* ordered Si₁.₅Ge₁.₅N₄ (C2/c): ML-r2SCAN+rVV10 shifted to the HSE06 gap refractive index at 589 nm 2.06
* Br₄SiZn₄ (C2/m): ML-r2SCAN+rVV10 shifted to the HSE06 gap refractive index at 589 nm 2.43
* Cs2RbEu3O12 (C2/m): ML-r2SCAN shifted to the HSE06 gap refractive index at 589 nm 1.97
* AgNbRb₂Te₄ (Fddd): ML-r2SCAN+rVV10 shifted to the HSE06 gap refractive index at 589 nm 3.26
* LaPuS₄Tl₂ (P2/m): ML-r2SCAN+rVV10 shifted to the HSE06 gap refractive index at 589 nm 2.62
* AgCdCl₆ (C2/m): ML-r2SCAN+U+rVV10 shifted to the HSE06 gap refractive index at 589 nm 2.01
* Cl₁₈Cr₂InNi₃Rb₃ (P312): ML-r2SCAN+U+rVV10 shifted to the HSE06 gap refractive index at 589 nm 1.76
* Fr2Cs3In5Cl20 (Pnma): ML-r2SCAN+rVV10 shifted to the HSE06 gap refractive index at 589 nm 1.75
* F₄GeZn (Pnma): ML-r2SCAN shifted to the HSE06 gap + SOC refractive index at 589 nm 1.69
* Cl₆CrCs₂Rb (Fm-3m): ML-r2SCAN+U+rVV10 shifted to the HSE06 gap refractive index at 589 nm 1.73
* Ga₂Se₅ (C2/c): ML-r2SCAN+rVV10 shifted to the HSE06 gap refractive index at 589 nm 3.51
* LuN (Fm-3m): ML-r2SCAN shifted to the HSE06 gap refractive index at 589 nm 3.22